# Estimates from a network trained on simulations for real and hypothetical materials (not first-principles results)

| Compound | Symmetry | Case | Functional | Remark | Result |
|---|---|---|---|---|---|
| amorphous Hf57Pd33Ge10 oxide | - | - | ML-r2SCAN with HSE06's shift | a learned potential made the glass; this method failed a lab check | estimated Tauc bandgap E$_g$ 3.71 eV |
| TaVZn₂B₂ (tantalum vanadium zinc boride) | P6₃mc | - | ML-PBEsol with spin–orbit coupling | - | ρ(300 K) 24.6 μΩ cm |
| FeAlSb$_2$ | #115 | - | ML-GW (G0W0@HSE06) | - | estimated bandgap energy 0.82 eV |
| CoC$_2$O$_4$·2H$_2$O | #15 | - | ML-r2SCAN+U and HSE06 | - | ε$_s$ 4.89 |
| rhombohedral Ni$_3$S$_2$ (01-12) on top of orthorhombic SrZrO$_3$ (010) | - | - | ML-r2SCAN+rVV10 with HSE06 band edges | this method failed a lab check | Schottky barrier Φ$_n$ 2.28 eV |
| Ta$_3$Ti$_{14}$Mo$_2$C$_{13}$ | #189 | - | ML-r²SCAN | - | bulk elastic modulus 235 GPa |
| S$_8$CoPt$_2$ | #8 | - | ML-r²SCAN | - | ΔE$_f$ -0.28 eV/atom |
| cubic LaS (100)/tetragonal Hf$_5$Te$_4$ (110) interface | - | - | ML-r2SCAN+rVV10 | this method failed a lab check | work of interfacial separation 0.97 J/m² |
| K$_2$La$_2$GaSi$_2$ | #166 | - | ML-r²SCAN | - | estimated bandgap energy 0.00 eV |
| PbSe | Fm-3m | Al on Pb's site | ML-DD-RSH-CAM | further charges may be stable | acceptor ionization energy (−1/0) 0.80 eV |
| Cs$_3$ZrPaAgSe$_6$ | #2 | - | ML-r2SCAN+rVV10 | - | hole effective mass 28.3 m_0 |
| A15 W | - | Si at infinite dilution | ML-r²SCAN | - | solution energy relative to the elemental solute 0.19 eV |